Calculated results with some random noise added

crystal, space group, case, theory, remark, result
InGaZnO4, P2/m, "Li_Zn-V_In pair, an ordered alloy", approximate HSE06, Li_Zn–v_In(0) can rearrange into a lower defect; the host may rearrange around Li_Zn–v_In(0); Li_Zn–v_In can rearrange into a lower defect; the host may rearrange around v_In(0), neutral-state association energy 1.09 eV
HfZrO4, Pc, "Sc_Hf-Sr_Hf complex, an ordered alloy", approximate HSE06, -, complex binding energy for total charge 0 0.94 eV
alpha-Al2O3, R-3c, nearest-neighbour configuration of an extra H atom between lattice sites and C substituting for Al, approximate HSE06, C_Al–H_i(-2) has rearranged away from the named sites; the host may rearrange around C_Al–H_i(-3), transition level above valence band (-2/-3) 7.25 eV
zinc-blende GaP, -, complex of an empty Ga lattice site and the H interstitial at nearest-neighbour separation, approximate HSE06, -, 0/-1 ionization level above the VBM 0.5 eV
germanium, -, first-neighbour pair formed by Sb at a site normally held by Ge and the Sn_Ge substitutional defect, approximate HSE06, -, binding energy (positive if they attract) (Fermi level at mid-gap) 0.12 eV
MgO, Fm-3m, Ga on Mg's site next to a vacancy of O, approximate HSE06, -, E(+3/+2) − E_VBM 2.27 eV
rutile TiO2, -, O vacancy and a vacant O site on neighbouring sites, approximate HSE06, sensitive to the host's soft mode; v_O–v_O(+4) may not be converged, binding energy (positive if they attract) (Fermi level at the host's own trapped hole's level) -0.17 eV
quartz-type GeO2, -, N substituting for O with the Y_Ge substitutional defect as its nearest neighbour, approximate HSE06, N_O–Y_Ge can rearrange into a lower defect, energy of the 0/-1 transition above the valence band top 3.57 eV
hafnon (HfSiO4), -, Si-on-Hf substitution as a nearest neighbour of an empty Hf lattice site, approximate HSE06, the host may rearrange around Si_Hf–v_Hf(+3); the host may rearrange around v_Hf(+2), charge-conserving binding energy for Si_Hf(+1) + v_Hf(+2) → Si_Hf–v_Hf(+3) 2.1 eV
β-Ga2O3, -, N on the O site paired with interstitial Ga, approximate HSE06, N_O–Ga_i(+4) may not be converged, binding energy (attraction positive) for N_O(+1) + Ga_i(+3) → N_O–Ga_i(+4) -0.58 eV
CuAu-I ordered InGaAs2, P-4m2, "complex of tin in place of one indium atom and an arsenic vacancy, an ordered alloy", approximate HSE06, -, binding energy of the pair in charge state 0 0.02 eV
o-HfO2, Pca21, O atom at an interstitial site beside interstitial H, approximate HSE06, -, binding energy (positive if they attract) (H_i(-1) + O_i(-2) → H_i–O_i(-3)) 0.12 eV
monoclinic ZrO2, -, Ga atom occupying a Zr site next to a vacancy on the O site, approximate HSE06, -, E(-1/-2) − E_VBM 4.89 eV
beta-Si3N4, -, complex of C occupying one Si site and the O-on-N substitution at nearest-neighbour separation, approximate HSE06, the host may rearrange around O_N(-1), binding energy for C_Si(0) + O_N(-1) → C_Si–O_N(-1) 2.29 eV
AlAs, -, "vacancy-assisted Fe on Al sites (with V_Al) with charge -3, zinc-blende, unpaired electrons: 5", approximate r2SCAN, -, energy barrier for diffusion (excluding formation) (in all three dimensions) 1.59 eV
4H-SiC, -, S_C-Ti_Si pair, approximate HSE06, -, binding energy (positive if they attract) (S_C(+2) + Ti_Si(0) → S_C–Ti_Si(+2)) 0.88 eV
wurtzite GaN, -, Fe on Ga's site next to a vacancy of N, approximate HSE06, -, complex binding energy for total charge +2 0.96 eV
wurtzite AlN, -, Zn occupying one Al site immediately neighbouring the H interstitial, approximate HSE06, -, binding energy (attraction positive) for Zn_Al(-1) + H_i(+1) → Zn_Al–H_i(0) 0.96 eV
cubic Y2O3, Ia-3, Ca on Y's site next to N on O's site, approximate HSE06, -, binding energy (positive if they attract) (Fermi level at the conduction band's bottom) -0.59 eV
WSe2, P63/mmc, "H interstitial in the +1 charge state, bulk 2H", approximate r2SCAN, -, kinetic barrier to long-range diffusion (within the (0 0 1) plane) 1.47 eV
α-quartz SiO2, -, zirconium at a silicon site paired with a V_Si vacancy, approximate HSE06, Zr_Si–v_Si can rearrange into a lower defect, neutral binding energy 2.25 eV
ZrSiO4, I41/amd, "interstitial Ca diffusion, zircon-type, charge +2", approximate r2SCAN, -, rate-limiting migration barrier (along [0 0 1]) 0.03 eV
diamond cubic Si, -, Sb on Si's site next to interstitial Si, approximate HSE06, Sb_Si–Si_i(+1) is lower with its parts further apart, ε(+1/0) above the valence band maximum 1 eV
bulk 2H-MoS2, -, Se_S-H_i complex, approximate HSE06, -, transition level above valence band (+1/0) 1.06 eV
zinc-blende GaAs, F-43m, extra H atom between lattice sites immediately neighbouring the H interstitial, approximate HSE06, -, binding energy (positive if they attract) (between neutral defects) 3.08 eV
bixbyite In2O3, Ia-3, complex of a magnesium atom occupying an indium site and a missing indium atom, approximate HSE06, -, transition level above valence band (-1/-3) 2.37 eV
orthorhombic YF3, -, "Ni in interstitial configuration in charge state +2, unpaired electrons: 2", approximate r2SCAN, -, energy barrier for diffusion (excluding formation) (along [0 1 0]) 1.87 eV
cubic InP, F-43m, complex of Sn on the In site and the P vacancy, approximate HSE06, at or just beyond a band edge in HSE06, 0/-1 level relative to the VBM 1.05 eV
CaF2, Fm-3m, nearest-neighbour configuration of Na substituting for Ca and La occupying one Ca site, approximate HSE06, the host may rearrange around La_Ca–Na_Ca(-2), -1/-2 level below the conduction band minimum -0.24 eV
BeO, -, "interstitial Mo atom carrying total charge +2, wurtzite, unpaired electrons: 2", approximate HSE06, -, hopping barrier for long-range diffusion (within the (0 0 1) plane) 1.86 eV
bulk hexagonal BN, -, complex of an Al_B substitution and C on the N site, approximate HSE06, -, binding energy for E_F pinned at the valence band's top 0.42 eV
zinc-blende GaSb, -, complex of Te replacing a Sb atom and a vacant Ga site, approximate HSE06, -, ε(-1/-2) − E_V -0.69 eV